Machine-learning estimates, not calculations

HfRu (110) (Pm3̄m) on a magnesium germanide (110) (Fm3̄m) substrate / ML-r²SCAN+rVV10 (remark: this method failed a lab check: work of separation) / ideal work of separation (W_sep) 2.98 J m-2
titanium aluminide (101) on a scandium nitride (001) substrate / ML-r²SCAN+rVV10 (remark: this method failed its lab check) / separation work 1.44 J m-2
B₁₃C₂ (011̄2) (R3̄m) on a hafnium oxide (011) (Pbca) substrate / ML-r²SCAN+rVV10 (remark: this method failed a lab check: work of separation) / ideal work of separation (W_sep) 3.04 J m-2
TiIr₃ (110) (Pm3̄m) on an aluminum fluoride (101̄4) (R3̄c) substrate / ML-r²SCAN+rVV10 (remark: this method failed a lab check: work of separation) / ideal work of separation (W_sep) 0.81 J m-2
boron nitride (111)B (F4̄3m) on a RbSmSe₂ (0001) (R3̄m) substrate / ML-r²SCAN+rVV10 / ideal work of separation (W_sep) 0.58 J m-2
lanthanum (0001) (P6₃/mmc) on a Co₂AlSi₂ (0001) (P3̄m1) substrate / ML-r²SCAN+rVV10 / ideal work of separation (W_sep) 3.62 J m-2
I41md NbAs(001) on Fm-3m ThP(100) / ML-r²SCAN+rVV10 / ideal work of separation (W_sep) 2.8 J m-2
FeNi (001) (P4/mmm) on a potassium hexachloropalladate(IV) (111) (Fm3̄m) substrate / ML-r²SCAN+rVV10 (remark: this method failed a lab check: work of separation) / ideal work of separation (W_sep) 1.73 J m-2
Fm-3m PrH2(111) on P4/nmm BiOI(001) / ML-r²SCAN+rVV10 (remark: this method failed a lab check: work of separation) / ideal work of separation (W_sep) 0.41 J m-2
NdMg₂ (110) (Fd3̄m) on a cesium lead bromide (110) (Pm3̄m) substrate / ML-r²SCAN+rVV10 (remark: this method failed a lab check: work of separation) / ideal work of separation (W_sep) 1.38 J m-2
P-6m2 MoP(10-10) on P42/mnm CoGa3(001) / ML-r²SCAN+rVV10 / ideal work of separation (W_sep) 2.87 J m-2
potassium tetrachloroplatinate (111) (P4/mmm) on a NaTmS₂ (101̄4) (R3̄m) substrate / ML-r²SCAN+rVV10 / ideal work of separation (W_sep) 0.34 J m-2